Estimates for ideal, clean interfaces

When IrO2(100)/YB12(110) is calculated with ML-predicted r2SCAN+rVV10, the interface separation energy is 4.37 J/m2.
When Tl(10-10)/LaCuO3(01-12) is calculated with ML-predicted r2SCAN+rVV10, the interface separation energy is 2.35 J/m2.
We ran ML-predicted r2SCAN+rVV10 on P-6m2 MoP(10-11) on R-3m Ti5Al2C3(0001) and found that its interface separation energy is 4.54 J/m2.
We ran ML-predicted r2SCAN+rVV10 on cubic ZnS(111)A/Cu2HgSiS4(010) and found that its interface separation energy is 0.55 J/m2.
We ran ML-predicted r2SCAN+rVV10 on Ru(10-11)/TaTe2(20-1) and found that its interface separation energy is 1.95 J/m2.
When NiS(11-20)/B13C2(01-15) is calculated with ML-predicted r2SCAN+rVV10, the interface separation energy is 2.6 J/m2.
We ran ML-predicted r2SCAN+rVV10 on Ca2GeO4(100)/CaO(100) and found that its interface separation energy is 1.03 J/m2.
When Cr3Si(100)/PrMg2(111) is calculated with ML-predicted r2SCAN+rVV10, the interface separation energy is 3.08 J/m2.
When R-3m HgIn(01-12) on Fd-3m TiW(100) [bcc (100)] is calculated with ML-predicted r2SCAN+rVV10, the interface separation energy is 2.56 J/m2.
When YPO4(100)/Mg2Si(110) is calculated with ML-predicted r2SCAN+rVV10, the interface separation energy is 1.27 J/m2.
We ran ML-predicted r2SCAN+rVV10 on Ti(0001)/IrO2(110) (remark: this method has passed no lab check, and failed one on pairs that react) and found that its work of interfacial separation per unit area is 6.88 J/m2.
We ran ML-predicted r2SCAN+rVV10 on Fm-3m Rh2P(100) on Im-3m W(110) and found that its interface separation energy is 5.99 J/m2.
We ran ML-predicted r2SCAN+rVV10 on BAs(110)/LaInO3(001) and found that its interface separation energy is 2.09 J/m2.
We ran ML-predicted r2SCAN+rVV10 on I-42d CuBS2(103) on R-3m KPrS2(0001) and found that its interface separation energy is 0.46 J/m2.
We ran ML-predicted r2SCAN+rVV10 on PdSi(011)/MoC(11-20) and found that its interface separation energy is 3.01 J/m2.
We ran ML-predicted r2SCAN+rVV10 on ThSe(100)/Mg2NF(001) (remark: this method failed a lab check: work of separation) and found that its interface separation energy is 1.47 J/m2.
We ran ML-predicted r2SCAN+rVV10 on TaAs(001)/Ta3Al2C(100) and found that its interface separation energy is 4.41 J/m2.
We ran ML-predicted r2SCAN+rVV10 on Cu(001) on BaWO4(001) (scheelite structure) (remark: this method failed a lab check: a work of adhesion's change between two substrates) and found that its work of interfacial separation per unit area is 0.72 J/m2.
We ran ML-predicted r2SCAN+rVV10 on ErMg(110)/YPt2(111) and found that its interface separation energy is 3.43 J/m2.
When P2/c GdTaO4(010) on P-3m1 Nd2O2S(0001) is calculated with ML-predicted r2SCAN+rVV10, the interface separation energy is 1.29 J/m2.
When P63/mmc AuSn(0001) on P63/mmc Zr3Al3C5(0001) is calculated with ML-predicted r2SCAN+rVV10, the interface separation energy is 2.19 J/m2.
We ran ML-predicted r2SCAN+rVV10 on NdZn(110)/Ag2F(10-10) and found that its interface separation energy is 2.85 J/m2.
We ran ML-predicted r2SCAN+rVV10 on Ag(111)/CuBSe2(110) (remark: this method failed a lab check: work of separation) and found that its interface separation energy is 0.62 J/m2.
When LaCuOSe(100)/Mg2Si(110) is calculated with ML-predicted r2SCAN+rVV10, the interface separation energy is 0.91 J/m2.